Learned estimates of DFT results for real and hypothetical materials

Q: What does an ML model of a dielectric-dependent hybrid with spin–orbit coupling give for the interface of LaxBi1−xScO3 (x = 0.5) with NaTaxSb1−xO3 (x = 0.25), (001) orientation, at the in-plane lattice constant of KTaO3 (remark: this method failed a lab check)?
A: The valence-band offset (La0.5Bi0.5ScO3 minus NaTa0.25Sb0.75O3) is 1.4 eV.

Q: What does ML-HSE06 with spin–orbit coupling give for the interface of ZnS1−xSex (x = 0.8125) with ZnS, (001) orientation, at the in-plane lattice constant of InP (remark: this method failed a lab check)?
A: The valence-band offset (ZnS0.1875Se0.8125 minus ZnS) is 0.3 eV.

Q: What does ML-r2SCAN give for largely disordered Zn3Zr on amorphous ZrO2 (remark: a learned potential made the glass; this method failed a lab check)?
A: The effective metal work function is 3.7 eV.

Q: What does ML-r2SCAN give for PaLaSr2O6 in #14?
A: The effective mass of holes is 2.4 m0.

Task: estimate the ML-HSE06 with spin–orbit coupling result for the interface of InxAl1−xAs (x = 0.125) with InxAl1−xP (x = 0.9375), (001) orientation, at the in-plane lattice constant of GaSb (remark: this method failed a lab check).
Answer: valence-band offset (In0.125Al0.875As minus In0.9375Al0.0625P) 0.1 eV

Q: What does ML-r2SCAN+rVV10 with HSE06 band edges give for Y_{Ca} in AgYCaTe3 in #11 (remark: further charges may be stable)?
A: The E(+1/0) - E_VBM is 1.1 eV.

Task: estimate the ML-r2SCAN result for a-In-Ga-Mg-O (cation ratio In:Ga:Mg = 81:12:7) (remark: a learned potential made the glass).
Answer: εs 15

Q: What does ML-r2SCAN give for amorphous zirconium tantalum oxide (Zr0.63Ta0.37O2.185) (remark: a learned potential made the glass)?
A: The εs is 22.

Task: estimate the ML-r2SCAN result for the Rh host with Te solute at T = 500 K.
Answer: Gibbs free energy of grain boundary segregation -0.9 eV

Task: estimate the ML-r2SCAN result for BaGeN2 in I-42d.
Answer: r2SCAN high-frequency relative permittivity 5.7

Task: estimate the ML-r2SCAN+U+rVV10 result for CdMn3Na3Br11 in #15 (remark: without LO-TO splitting).
Answer: highest Γ-point phonon frequency 216 cm⁻¹

Q: What does ML-HSE06 with spin–orbit coupling give for In0.625Al0.375As/AlAs0.5625Sb0.4375 on AlAs0.375Sb0.625(001) (remark: this method failed a lab check)?
A: The conduction-band offset (AlAs0.5625Sb0.4375 minus In0.625Al0.375As) is 0.5 eV.

Task: estimate the ML-r2SCAN result for GaSnO2 in #166.
Answer: formation energy from the elements -1.6 eV/atom

Task: estimate the ML-r2SCAN result for Y2PdSb2 in C2/m.
Answer: shear modulus 38 GPa

Task: estimate the ML-r2SCAN+rVV10 with HSE06 band edges result for a cubic AlP (110)/trigonal La2O2S (01-11) heterostructure.
Answer: valence-band offset (AlP minus La2O2S) 1.3 eV

Q: What does ML-r2SCAN+rVV10 give for single-layer SnSe2 on a ZrN (100) electrode?
A: The unrelaxed work of adhesion is 2.4 J m⁻².